Estimates for ideal, clean interfaces

hexagonal Ru7B3 (10-10) on tetragonal FePd (101)
functional: ML-r2SCAN+rVV10
interfacial work of separation: 4.03 J/m2

interface between Mo (110) and baddeleyite-structured ZrO2 (111)
functional: ML-r2SCAN+rVV10
remark: this method failed a lab check: a work of adhesion's change between two substrates
interfacial work of separation: 1.8 J/m2

cubic ZrMo2 (110) on rhombohedral LaCuO3 (10-14)
functional: ML-r2SCAN+rVV10
interfacial work of separation: 6.49 J/m2

C2/m TiO(20-1) on Fm-3m LaS(100)
functional: ML-r2SCAN+rVV10
interfacial work of separation: 1.09 J/m2

Pnnm Pd2B(101) on I-42d MgGeP2(100)
functional: ML-r2SCAN+rVV10
remark: this method failed a lab check: work of separation
interfacial work of separation: 1.97 J/m2

interface between AgMg (110) and B-terminated Mo2B (001)
functional: ML-r2SCAN+rVV10
remark: this method has passed no lab check, and failed one on pairs that react
interfacial work of separation: 2.67 J/m2

orthorhombic MoP2 (010) on hcp Tl (10-10)
functional: ML-r2SCAN+rVV10
interfacial work of separation: 1.09 J/m2

perovskite Ti3AlN (100) on tetragonal BaTiO3 (100)
functional: ML-r2SCAN+rVV10
remark: this method failed a lab check: work of separation
interfacial work of separation: 3.78 J/m2

Cmcm TiSi2(021) on P6/mmm YB2(10-11)
functional: ML-r2SCAN+rVV10
interfacial work of separation: 2.42 J/m2

tetragonal CoGa3 (001) on fcc Au (111)
functional: ML-r2SCAN+rVV10
interfacial work of separation: 2.59 J/m2

P-3m1 SnSe2(0001) on P-3m1 CaMg2As2(10-11)
functional: ML-r2SCAN+rVV10
interfacial work of separation: 0.45 J/m2

Ga(010) on MoO2(010) (tugarinovite structure)
functional: ML-r2SCAN+rVV10
remark: this method has passed no lab check, and failed one on pairs that react
interfacial work of separation: 1.36 J/m2